Surrogate-model predictions

Q: What does ML-estimated r²SCAN+rVV10 give for an Ag(110) (Fm-3m)/Ta(111) (Im-3m) stack?
A: The W_sep is 3.27 J/m².

Task: estimate the ML-estimated r²SCAN+rVV10 result for a Mo2GaC(0001) (P63/mmc)/SrMg2As2(0001) (P-3m1) stack (remark: this method failed a lab check: work of separation).
Answer: W_sep 2.1 J/m²

Q: What does ML-estimated r²SCAN+rVV10 give for an Ir(100) (Fm-3m)/YRh2(111) (Fd-3m) stack?
A: The W_sep is 4.9 J/m².

Q: What does ML-estimated r²SCAN+rVV10 give for a MgAu(100) (Pm-3m)/V3S(110) (I-42m) stack?
A: The W_sep is 2.45 J/m².

Q: What does ML-estimated r²SCAN+rVV10 give for a ScPtSb(110) (F-43m)/AuI(001) (P42/ncm) stack?
A: The W_sep is 0.59 J/m².

Task: estimate the ML-estimated r²SCAN+rVV10 result for Pt(001) deposited on BaF2(110) (fluorite type) (remark: this method failed a lab check: a work of adhesion's change between two substrates).
Answer: W_sep 0.54 J/m²

Q: What does ML-estimated r²SCAN+rVV10 give for P6/mmm YGa2(11-20) on Fd-3m ZnAl2S4(111) (remark: this method failed a lab check: work of separation)?
A: The W_sep is 1.51 J/m².

Task: estimate the ML-estimated r²SCAN+rVV10 result for a Pd3B(010) (Pnma)/NbIr3(110) (Pm-3m) stack.
Answer: W_sep 4.01 J/m²

Task: estimate the ML-estimated r²SCAN+rVV10 result for a FePt(100) (P4/mmm)/LaRh2(111) (Fd-3m) stack.
Answer: W_sep 3.08 J/m²

Q: What does ML-estimated r²SCAN+rVV10 give for a LaInO3(100) (Pnma)/LaScO3(100) (Pnma) stack?
A: The W_sep is 2.79 J/m².

Task: estimate the ML-estimated r²SCAN+rVV10 result for a ZrSi2(010) (Cmcm)/ZnSe(100) (F-43m) stack (remark: this method failed a lab check: work of separation).
Answer: W_sep 1.77 J/m²

Q: What does ML-estimated r²SCAN+rVV10 give for a ZrB2(10-11) (P6/mmm)/TiRe(100) (Pm-3m) stack?
A: The W_sep is 5.66 J/m².

Task: estimate the ML-estimated r²SCAN+rVV10 result for a CuSe2(010) (Pnnm)/Mo(110) (Im-3m) stack.
Answer: W_sep 3.41 J/m²

Q: What does ML-estimated r²SCAN+rVV10 give for a ZnS(0001)A (P63mc)/CaF2(111) (Fm-3m) stack?
A: The W_sep is 0.32 J/m².

Q: What does ML-estimated r²SCAN+rVV10 give for a TaN(10-10) (P-6m2)/Ni2In3(01-11) (P-3m1) stack?
A: The W_sep is 1.26 J/m².

Q: What does ML-estimated r²SCAN+rVV10 give for a Ti2AlN(0001) (P63/mmc)/FeNi3(111) (Pm-3m) stack?
A: The W_sep is 5.58 J/m².

Task: estimate the ML-estimated r²SCAN+rVV10 result for a Sb2Te3(0001) (R-3m)/In2Ge2O7(010) (C2/m) stack.
Answer: W_sep 0.47 J/m²

Task: estimate the ML-estimated r²SCAN+rVV10 result for a TiAl3(001) (I4/mmm)/KTaO3(110) (Pm-3m) stack (remark: this method failed a lab check: work of separation).
Answer: W_sep 1.72 J/m²

Q: What does ML-estimated r²SCAN+rVV10 give for P-1 Ca2V2O7(100) on P63mc CdS(11-20)?
A: The W_sep is 0.79 J/m².

Task: estimate the ML-estimated r²SCAN+rVV10 result for Fm-3m TiC(100) on P-3m1 Sc2C(01-11).
Answer: W_sep 2.47 J/m²

Q: What does ML-estimated r²SCAN+rVV10 give for a Sr4P2O(101) (I4/mmm)/ZrO2(110) (P21/c) stack?
A: The W_sep is 1.48 J/m².

Task: estimate the ML-estimated r²SCAN+rVV10 result for an Au(111) (Fm-3m)/RuGa2(010) (Fddd) stack (remark: this method failed a lab check: work of separation).
Answer: W_sep 2.69 J/m²

Q: What does ML-estimated r²SCAN+rVV10 give for a LaCu2(10-10) (P6/mmm)/Bi2Te3(0001) (R-3m) stack (remark: this method failed a lab check: work of separation)?
A: The W_sep is 2.03 J/m².

Task: estimate the ML-estimated r²SCAN+rVV10 result for P63/mmc Zn(10-10) on P213 CoSi(111).
Answer: W_sep 2.84 J/m²